Approximate values: calculated results with some random noise added.

Approximate DFT (r2SCAN) energy at the Ge site in bulk Si0.25Ge0.75 relative to the main interface site for Ga_Ge or Ga_Si at the Ge/Si0.25Ge0.75(001) heterointerface (1.59×10¹⁴/cm²) (remark: the alloy is an ordered stand-in): 0.2 eV.
The approximate DFT (r2SCAN) energy at the Ga site in the seventh atomic layer of GaAs relative to the main interface site for indium sitting on aluminum or gallium sites where the Al0.25Ga0.75As layer meets the underlying GaAs(001) (1.56×10¹⁴/cm²) is 0.1 eV.
For scandium sitting on aluminum or indium sites where the In0.5Al0.5As layer meets the underlying InP(001) (1.43×10¹⁴/cm²), approximate DFT (r2SCAN) gives the energy at the Al site in bulk In0.5Al0.5As relative to the main interface site as about 0.2 eV.
This section concerns thallium substituted for germanium or silicon at the interface of Ge grown on Si(001) (1.69×10¹⁴/cm²), whose energy for Ge-site substitution in the second atomic layer of Ge with respect to the main interfacial site in approximate hybrid DFT (HSE06) is about -0.1 eV.
System: Sc in place of Ga or In at the interface of In0.25Ga0.75N on GaN(0001) (2.85×10¹⁴ per cm²) (remark: a nearly equal site gives another shift); functional: approximate DFT (r2SCAN); energy at the Ga site in bulk In0.25Ga0.75N relative to the main interface site: 0.08 eV.
Checked the approximate hybrid DFT (HSE06) energy at the Ga site in bulk GaAs relative to the main interface site for Be in place of Ga or In at the interface of In0.25Ga0.75As on GaAs(001) (1.56×10¹⁴ per cm²) and got about 0.1 eV.
The approximate DFT (r2SCAN) data give the dopant energy on the As lattice site in the second Al0.5Ga0.5As atomic layer from the interface, relative to the primary interface site for Sb incorporated on the As sublattice at the Al0.5Ga0.5As-on-GaAs(001) interface (1.56×10¹⁴/cm²) as about 0.1 eV.
The energy on the substitutional site in the interior of Si relative to the main interface site for N in place of Ge or Si at the interface of Ge on Si(110) (1.59×10¹⁴ per cm²) (remark: another sort of site lies lower), according to approximate DFT (r2SCAN), is about 0.2 eV.
For S incorporated on the N sublattice at the Al0.25Ga0.75N-on-GaN(0001) interface (2.85×10¹⁴/cm²), approximate hybrid DFT (HSE06) gives the energy at the N site in bulk Al0.25Ga0.75N relative to the main interface site as about 0.2 eV.
Applied to O in place of As at the interface of In0.25Ga0.75As on GaAs(001) (1.56×10¹⁴ per cm²), approximate DFT (r2SCAN) gives the dopant energy on the As lattice site in the second GaAs atomic layer from the interface, relative to the primary interface site as about 0.3 eV.
Approximate DFT (r2SCAN) | interstitial sodium at the interface of GaAs grown on (001)-oriented germanium (1.55×10¹⁴/cm²) | energy of an interstitial in Ge away from the interface, relative to the main interface site | about 0.09 eV
The interstitial energy in the GaP interior with respect to the main interface site obtained with approximate hybrid DFT (HSE06) for Na as an interstitial at the interface of GaP on Si(001) (1.69×10¹⁴ per cm²) is about 0.28 eV.
Applied to silicon sitting on gallium or indium sites where the In0.5Ga0.5P layer meets the underlying GaAs(001) (1.56×10¹⁴/cm²), approximate DFT (r2SCAN) gives the energy at the In site in bulk In0.5Ga0.5P relative to the main interface site as about -0.14 eV.
Within approximate DFT (r2SCAN), the interstitial energy in the Si0.5Ge0.5 interior with respect to the main interface site for interstitial bromine at the interface of Si0.5Ge0.5 grown on (111)-oriented silicon (1.95×10¹⁴/cm²) (remark: another sort of site lies lower; the alloy is an ordered stand-in) comes to -0.06 eV.
For tellurium sitting on arsenic or phosphorus sites where the In0.5Ga0.5P layer meets the underlying GaAs(001) (1.56×10¹⁴/cm²), approximate DFT (r2SCAN) gives the energy at the As site in bulk GaAs relative to the main interface site as about 0.07 eV.
Using approximate hybrid DFT (HSE06), we find that the energy of an interstitial in Si away from the interface, relative to the main interface site for interstitial sodium at the interface of Si0.5Ge0.5 grown on (111)-oriented silicon (1.95×10¹⁴/cm²) (remark: the alloy is an ordered stand-in) is about 0.25 eV.
As for Bi in place of Ge or Si at the interface of Ge on Si0.25Ge0.75(001) (1.59×10¹⁴ per cm²) (remark: the alloy is an ordered stand-in), the energy at the Ge site in bulk Si0.25Ge0.75 relative to the main interface site with approximate DFT (r2SCAN) comes out at 0.06 eV.
The predicted energy on the substitutional site in the interior of Si relative to the main interface site for phosphorus occupying Ge or Si lattice sites at the interface of Si0.5Ge0.5 on (001)-oriented silicon (1.69×10¹⁴/cm²) (remark: the alloy is an ordered stand-in), using approximate hybrid DFT (HSE06), is -0.1 eV.
